{"compound": "ScYO₂S", "space_group": "P2₁/m, #11", "system": "(0 1 3) face, from the bulk band edges", "method": "ML-DFT (r2SCAN)", "IP [eV]": 5.85}
{"compound": "SbN2", "space_group": "C2/m", "system": "(31-1) surface, from the bulk band edges", "method": "ML-r2SCAN+rVV10", "IP [eV]": 4.67}
{"compound": "GaLi₃S₃", "space_group": "I-42d, #122", "system": "(1 0 2) face, from the bulk band edges", "method": "ML-hybrid DFT (HSE06)", "IP [eV]": 6.52}
{"compound": "SbInO4", "space_group": "P2/c", "system": "(010) surface, from the bulk band edges", "method": "ML-DFT (r2SCAN)", "IP [eV]": 7.73}
{"compound": "SrIn2O4", "space_group": "P21/c", "system": "(100) surface, from the bulk band edges", "method": "ML-hybrid DFT (HSE06)", "IP [eV]": 6.36}
{"compound": "GaCuRbSb₂O₈", "space_group": "P4₂/m, #84", "system": "(1 2 1) face, from the bulk band edges", "method": "ML-hybrid DFT (HSE06)", "IP [eV]": 7.68}
{"compound": "Na2Sr2Si2Se4O3", "space_group": "P212121", "system": "(011) surface, from the bulk band edges", "method": "ML-DFT (r2SCAN)", "IP [eV]": 5.07}
{"compound": "Ge₂TeS", "space_group": "P2₁/m, #11", "system": "(0 0 1) face, from the bulk band edges", "method": "ML-r2SCAN+rVV10", "IP [eV]": 4.52}
{"compound": "cubic antiperovskite Sr₃AsN", "system": "(1 0 0) face, from the bulk band edges", "method": "ML-DFT (r2SCAN)", "IP [eV]": 2.23}
{"compound": "Mg₄Li₁₅Sr₆Sb₅O₃₀", "space_group": "C2, #5", "system": "(2 0 -1) face, from the bulk band edges", "method": "ML-hybrid DFT (HSE06)", "IP [eV]": 6.12}
{"compound": "CuNd₂KSe₄", "space_group": "Cmcm, #63", "system": "(1 0 0) face, from the bulk band edges", "method": "ML-hybrid DFT (HSE06)", "remark": "4f levels left out", "IP [eV]": 5.04}
{"compound": "BaAu₂SiS₄", "space_group": "Pmn2₁, #31", "system": "(0 1 0) face, from the bulk band edges", "method": "ML-hybrid DFT (HSE06)", "IP [eV]": 5.80}
{"compound": "In₂MnO₄", "space_group": "Fd-3m, #227", "system": "(2 1 1) face, from the bulk band edges", "method": "ML-hybrid DFT (HSE06)", "IP [eV]": 6.37}
{"compound": "WBi₂Ag₂O₇", "space_group": "Cc, #9", "system": "(0 1 0) face, from the bulk band edges", "method": "ML-DFT (r2SCAN)", "IP [eV]": 5.85}
{"compound": "Al3InN28", "space_group": "R-3", "system": "(0001) surface, from the bulk band edges", "method": "ML-DFT (r2SCAN)", "IP [eV]": 6.84}
{"compound": "GeTaN₃", "space_group": "C2/m, #12", "system": "(1 0 0) face, from the bulk band edges", "method": "ML-DFT (r2SCAN)", "IP [eV]": 5.98}